Compound, Space group, System, Functional, Remark, Result
Ca₂K, "Imma, no. 74", -, ML-r²SCAN, -, reflectance dip wavelength 491 nm
InLaSrO₄, "Pca2₁, no. 29", "Ca_La, in the growth that favours it most", ML-r2SCAN with HSE06 band edges, further charges may be stable, ΔEf(q = -1) with the Fermi energy at the VBM 2.2 eV
Fe3O2F5, P21/c, "(102) surface, from the bulk band edges", ML-r2SCAN+U, -, CBM depth below vacuum 5.7 eV
Zr4PtN2, Cmcm, -, ML-r²SCAN, -, reflectance at 633 nm 54 %
FeLa₄OTe₆, "Cm, no. 8", -, ML-r²SCAN, -, vibrational Helmholtz energy A_vib at 298 K -55 meV/atom
Cu₂Nb₂B, "Pm, no. 6", V_Cu⁰, ML-r²SCAN, -, change in net magnetic moment per vacancy 0.00 μ_B
"hexagonal tungsten mononitride (0001) covered by tetragonal zinc fluoride (110), lattice match 3", -, -, ML-r2SCAN+rVV10, -, shortest film–substrate distance 2.0 Å
CuNbF6, C2/m, -, ML-r²SCAN, -, estimated smallest valence-to-conduction band separation at the same k-point 0.9 eV